1. Sc3InAg4Te4S4 [P-4m2, No. 115]: ML-HSE06 estimated band gap Eg 1.28 eV
2. molybdenum dinitride [P63/mmc, No. 194]: ML-HSE06 with spin-orbit coupling estimated band gap Eg 1.32 eV
3. Ba2Al2Se5 [C2/c]: ML-HSE06 estimated band gap Eg 3.53 eV
4. NaNbSeS [P63mc]: ML-GW (G0W0 from HSE06) estimated band gap Eg 1.20 eV
5. RbFr2Na6Sb3 [P-3m1, No. 164]: an ML model of an optimally tuned hybrid with spin-orbit coupling estimated band gap Eg 1.25 eV
6. ordered Rb3Ba0.5Ca0.5TiI9 [P3m1, No. 156]: ML-DD-r²SCANH with spin-orbit coupling estimated band gap Eg 2.45 eV
7. Ce2MnO4 [Fd-3m, No. 227]: ML-HSE06 estimated band gap Eg 1.70 eV
8. YHf3N5 [C2, No. 5]: ML-HSE06 estimated band gap Eg 1.71 eV
9. Cs2ReBrCl5 [I4mm]: ML-HSE06 estimated band gap Eg 3.04 eV
10. Na2NiIn2O5 [R3m, No. 160]: ML-HSE06 estimated band gap Eg 2.73 eV
11. K2Rb9NaI9Br3 [P-1, No. 2]: ML-HSE06 estimated band gap Eg 4.76 eV
12. Rb3TcF8 [P63mc]: ML-HSE06 estimated band gap Eg 2.71 eV
13. Sn7TaO16 [P-3m1, No. 164]: ML-HSE06 estimated band gap Eg 0.00 eV
14. SrY2Ge5S6O9 [P21, No. 4]: ML-HSE06 estimated band gap Eg 3.53 eV
15. ZrScO2 [R-3m, No. 166]: ML-HSE06 estimated band gap Eg 0.00 eV
16. Sr2ZrVO6 [P-1, No. 2]: ML-HSE06 estimated band gap Eg 2.28 eV
17. Sr2TaOS3 [Immm, No. 71]: ML-HSE06 estimated band gap Eg 0.00 eV
18. Be3BN3 [P63/mmc, No. 194]: ML-PBE0 estimated band gap Eg 4.97 eV
19. W4GaGe8 [F-43m, No. 216]: ML-HSE06 estimated band gap Eg 0.00 eV
20. Mn21Ga7Sb2Rh2 [Amm2, No. 38]: ML-HSE06 estimated band gap Eg 0.00 eV
21. AgBiSnS3 [P21/m, No. 11]: ML-G0W0 with spin-orbit coupling estimated band gap Eg 1.25 eV
22. NiGa2Bi6 [P-1, No. 2]: ML-HSE06 estimated band gap Eg 0.00 eV
23. Ba2SrZnAs2F2 [F-43m, No. 216]: ML-G0W0 with spin-orbit coupling estimated band gap Eg 1.63 eV
24. Co7Sc2O12 [C2/c, No. 15]: ML-HSE06 estimated band gap Eg 2.43 eV
25. Ca(SeH)2 [Fdd2, No. 43]: ML-HSE06 estimated band gap Eg 3.88 eV
26. LiB2H7 [P4122, No. 91]: ML-DD-r²SCANH with spin-orbit coupling estimated band gap Eg 10.19 eV
27. ordered CaAl0.5Ga1.5O4 [P41212, No. 92]: ML-GW (G0W0 from r²SCAN) estimated band gap Eg 5.91 eV
28. Li2Ca3Ge3P4S4 [P-4, No. 81]: ML-HSE06 estimated band gap Eg 2.20 eV
29. CsBaCdInTe4 [C2/c]: ML-HSE06 estimated band gap Eg 2.14 eV
30. HgW4S8 [Amm2, No. 38]: ML-HSE06 estimated band gap Eg 1.30 eV
31. lithium manganese(II) phosphate [I212121, No. 24]: ML-HSE06 estimated band gap Eg 5.16 eV
32. TlNHF [Pm, No. 6]: ML-HSE06+D3 estimated band gap Eg 1.62 eV